## hafnium molybdenum oxide Hf7MoO16 (Fm-3m)
ML-r2SCAN results
me*: 3.5 m0

## solid solution of sodium in titanium at a temperature of 750 K
ML-r2SCAN results
grain-boundary segregation free energy ΔG_seg: -0.26 eV

## a-Si0.43B0.43Sc0.14O1.715
ML-r2SCAN results
remark: a learned potential made the glass
static k value: 4.93

## amorphous La64Ta36 oxide
ML-r2SCAN+rVV10 results
remark: a learned potential made the glass
formation energy: -3.55 eV per atom

## calcium magnesium ruthenium oxide Ca3Mg2RuO3 (P4/nmm)
ML-r2SCAN+rVV10 results
G: 71 GPa

## cesium indium gold bromide Cs2InAuBr6 (Fm-3m), (311) surface
ML-r2SCAN results
IP: 5.93 eV

## VRuIr6 (I4132)
ML-r2SCAN results
E_form: -0.25 eV per atom

## a-Sr0.4Si0.32Al0.23Y0.05O1.46
ML-r2SCAN results
remark: a learned potential made the glass
estimated band gap Eg including band-tail states: 4.19 eV